Mn4In3PrO12 (space group C2/m) by ML-r²SCAN+U -> interband ε2 (1 eV) 4.1
Ca2ZrS4 (space group Pnma) by ML-r²SCAN+rVV10 -> gap slope with pressure -22 meV/GPa